Formula; Space group; Case; Method; Remark; Result
Ba4Ni3Fe(P2O7)4; Pmn21; -; ML-r2SCAN+U; -; predicted band-gap energy 2.85 eV
cubic RbCl(100)/cubic InSb(110) interface; -; -; ML-r2SCAN+rVV10 with HSE06 band edges; -; valence band lineup (RbCl measured from InSb) -3.41 eV
TaV5Ni2Ge4O4; C2/m; (11-2) surface; ML-BEEF-vdW, on RPBE's structures; -; adsorption energy ΔE_O calculated with the BEEF-vdW functional -1.35 eV
crystalline Zr₃MoN₄ deposited on a-ZrO₂; -; -; ML-r2SCAN; "a learned potential made the glass; this method failed a lab check"; effective work function (EWF) 3.51 eV
Al₆Pt₅W₄; I4/mmm; -; ML-revTPSS; -; E_f -0.57 eV atom⁻¹
In6WO12; R-3; interstitial H; ML-HSE06; further charges may be stable; E(0/+1) - E_VBM 3.61 eV
In₂Mg₉O₁₉Sr₇; Pmn2₁; -; ML-r2SCAN0; -; static relative permittivity 12.1
amorphous Ta43Al29Hf28 oxide; -; -; ML-r2SCAN+rVV10; a learned potential made the glass; Young's modulus of elasticity 118 GPa
(102̄)-oriented CoLa₂RhS₆ surface; P2₁/c; -; ML-r2SCAN; -; E_surf 0.82 J/m²
Au₆CuGa₂; P6̄2m; -; ML-r2SCAN; -; predicted band-gap energy 0.00 eV
melt-quenched amorphous 58SiO₂–18.3P₂O₅–23.7TiO₂ (mol%); -; -; ML-r2SCAN; a learned potential made the glass; low-frequency dielectric constant 5.89
Mg2RuO4; I41/amd; neutral O vacancy, O-rich; ML-r2SCAN+U; -; ΔE_f 4.09 eV
Au₂RhSc; P4/nmm; -; ML-r2SCAN; -; ρ(300 K) 11.8 micro-ohm cm
a-Ge₀.₉Sc₀.₁O₁.₉₅/4H-SiC; -; -; ML-r2SCAN with hybrid band edges; "a learned potential made the glass; this method failed a lab check"; conduction-band offset ΔE_c (Ge₀.₉Sc₀.₁O₁.₉₅ minus 4H-SiC) 0.09 eV
AgScSnTe₃; Pnma; -; ML-r2SCAN; -; E_f -0.69 eV atom⁻¹
SrSn0.75Ge0.25O3/SrHfO3 on YInO3(001); -; -; an ML model of a dielectric-dependent hybrid + spin-orbit coupling; this method failed a lab check; valence band lineup (SrSn₀.₇₅Ge₀.₂₅O₃ measured from SrHfO₃) 0.00 eV
BiO₆SbSn; P3̄1c; aluminum replacing tin; ML-r2SCAN with HSE06 band edges; further charges may be stable; E(-1/0) - E_VBM 0.28 eV
a-Be₀.₉Ge₀.₁O₁.₁/Ga₂AsSb; -; -; ML-r2SCAN with hybrid band edges; "a learned potential made the glass; this method failed a lab check"; conduction-band offset ΔE_c (Be₀.₉Ge₀.₁O₁.₁ minus Ga₂AsSb) 3.13 eV
GeRu₇V₂₄; Pm3̄m; -; ML-r2SCAN; -; rigidity modulus 89 GPa
(102̄)-oriented Cu₂Ti₃Zn surface; P2/m; -; ML-r2SCAN; -; E_surf 1.95 J/m²
gallium(III) nitride (GaN); F4̄3m; (110) facet; ML-r2SCAN; -; ionization potential 5.95 eV
(101̄0)-oriented Bi₄P₂Te₃ surface; P3̄m1; -; ML-r2SCAN+D4; -; ionization potential 4.85 eV
K4Al10O15(OH)4; C2/c; -; ML-r2SCAN; -; hole effective mass 11.4 m_e
Ga₂LaMnO₈; P2₁/m; -; ML-r2SCAN+U; without LO-TO splitting; top zone-centre optical mode 862 cm⁻¹
B₁₆Se₁₅Te; Cm; -; ML-HSE06; -; predicted band-gap energy 2.49 eV
AlMgSSb; Pca2₁; -; ML-HSE06; -; predicted band-gap energy 2.37 eV
(101̄1)-oriented MgMnPd surface; P6̄2m; -; ML-r2SCAN; -; E_surf 1.35 J/m²
Pt(111)/La₂O₃(0001) (A-type sesquioxide structure) interface; -; -; ML-r2SCAN+rVV10; this method failed a lab check; ideal work of separation 1.29 J/m²
Ag₉Zr; C2/m; -; ML-r2SCAN, quasi-harmonic to first order; -; direction-averaged linear expansion coefficient α_L(300 K) computed with the r2SCAN functional 18.0 10⁻⁶/K
GaNbTi₂; Fm3̄m; -; ML-r2SCAN; -; plasma energy ħω_p 4.00 eV
melt-quenched amorphous Si₀.₆₃La₀.₃₁Ta₀.₀₆O₀.₉₃₈N₀.₆₂₅; -; -; ML-HSE06; a learned potential made the glass; predicted band gap including tail states 4.04 eV
Zn₀.₀₆₂₅Cd₀.₉₃₇₅S₀.₀₆₂₅Te₀.₉₃₇₅/Mg₀.₈₁₂₅Hg₀.₁₈₇₅Te (substrate: CdTe(001)); -; -; ML-HSE06 + spin-orbit coupling; this method failed a lab check; conduction band lineup (Hg₀.₁₈₇₅Mg₀.₈₁₂₅Te measured from Zn₀.₀₆₂₅Cd₀.₉₃₇₅S₀.₀₆₂₅Te₀.₉₃₇₅) 0.50 eV